Al3 N5 Sn1 Zn1 (space group C2/c, No. 15); ML-r²SCAN; εs 10.3
C4H4ClCsN2O3 (space group P21/c), (111) surface, from the bulk band edges; ML-r²SCAN+rVV10; VBM depth below vacuum 6.24 eV
amorphous aluminum zirconium oxide (Zr/(Al+Zr) = 0.17); ML-r²SCAN with HSE06's shift (remark: a learned potential made the glass; this method failed a lab check); estimated band gap energy by the Tauc method 5.61 eV
O12 Te1 Y6 (space group R-3, No. 148); ML-GW (G0W0@r²SCAN); estimated E_gap 5.49 eV